These notes report only estimates from a machine-learned model of what the named methods would give, not calculations or measurements. Some random noise has been added.

For Mo at an interstitial site at the Si(001) face beneath a layer of ScNiSi (remark: an idealized interface), we find the surrogate r²SCAN interfacial dopant segregation energy to be -2.22 eV.
The surrogate r²SCAN interface segregation energy (referenced to the dopant inside the semiconductor, negative if the best interface site attracts it) for an interface between Ru (hcp) and SiGe(110) containing the Mg_Si substitutional defect (remark: an idealized interface) is -2.0 eV.
We consider an interface between Y5Ge3 (Mn5Si3 type) and Si(111) containing the B interstitial (remark: an idealized interface), for which the surrogate r²SCAN segregation energy is -3.3 eV.
The surrogate r²SCAN number for the segregation energy (negative when the best interface site is more stable than a site inside the semiconductor) of substitutional Sn sitting between the NiGe film and the SiGe(001) surface (remark: an idealized interface) is about -0.4 eV.
System: the Cr interstitial placed at the NbCr2-on-Si(001) interface (remark: an idealized interface); functional: surrogate r²SCAN; best-site segregation energy: -3.0 eV.
Surrogate r²SCAN | an interstitial C atom at the Si(001) face beneath a layer of a-Zr0.7La0.3O1.85 (remark: an idealized interface; a learned potential made the glass) | segregation energy | -1.2 eV
For reference, the surrogate r²SCAN segregation energy (energy change on moving the dopant from inside the semiconductor to its most stable interface site) for Te substituting for Si at the ScGe/Si(001) interface (remark: an idealized interface) is -2.8 eV.
Surrogate r²SCAN puts the segregation energy (best interface site versus semiconductor bulk, negative values favour pile-up) for an interstitial B atom at the plane of contact between TiN (rock salt) and SiGe(001) (remark: an idealized interface) at -3.5 eV.
Result for substitutional C on the Si site at the plane of contact between ScPt3 (relaxed from COD 1523300) and Si(001) (remark: an idealized interface), surrogate r²SCAN level, energy of segregation (dopant at the optimal interface site minus dopant in the semiconductor): -0.87 eV.
The surrogate r²SCAN segregation energy (energy change on moving the dopant from inside the semiconductor to its most stable interface site) for an interface between a-Y0.8Al0.2O1.5 and Si(001) containing a single W interstitial (remark: an idealized interface; a learned potential made the glass) is -0.3 eV.
The interface segregation energy (referenced to the dopant inside the semiconductor, negative if the best interface site attracts it) for an interstitial Au atom at the CrGe/Si(111) interface (remark: an idealized interface), according to surrogate r²SCAN, is -1.6 eV.
For a single Sc interstitial at the interface of ZrSi on Ge(110) (remark: an idealized interface), the surrogate r²SCAN minimum segregation energy (interface minus semiconductor interior, at the most favourable site) is about -2.9 eV.
Entry for an extra F atom between lattice sites at the boundary between SiGe(110) and a film of HfSi (FeB type) (remark: an idealized interface): surrogate r²SCAN best-site segregation energy (interface minus semiconductor interior) = about -1.3 eV.
The interfacial dopant segregation energy that surrogate r²SCAN assigns to an extra S atom between lattice sites at the boundary between SiGe(001) and a film of a-Y2O3 (remark: an idealized interface; a learned potential made the glass) is about -3.0 eV.
With surrogate r²SCAN, the segregation energy (energy change on moving the dopant from inside the semiconductor to its most stable interface site) for interstitial Sc at the interface between HfGe (FeB type) and Si(110) (remark: an idealized interface) is about -2.99 eV.
For the segregation energy per dopant atom of the N_i defect at the plane of contact between Pt3Pb and Si(001) (remark: an idealized interface), surrogate r²SCAN yields -2.2 eV.
Entry for a substitutional Zn atom located at the Si(001)/a-HfSiO4 boundary (remark: an idealized interface; a learned potential made the glass): surrogate r²SCAN segregation energy (minimum dopant energy over interface sites minus its energy within the semiconductor) = 0.1 eV.
Within the surrogate r²SCAN approximation, the interfacial segregation energy for a substitutional Te atom at the Si(111) face beneath a layer of ScSi (remark: an idealized interface) takes the value -2.39 eV.
